Neural-network predictions for known or invented materials (not simulated directly)

ML-r²SCAN predicts that a TaV/HfO2 stack (remark: a learned potential made the glass) has a unrelaxed work of separation of 3.5 J/m².

ML-r²SCAN gives a V3Al/Al2O3 stack, with 4.5 interfacial O atoms per nm² (remark: a learned potential made the glass) a unrelaxed work of separation of 2.1 J/m².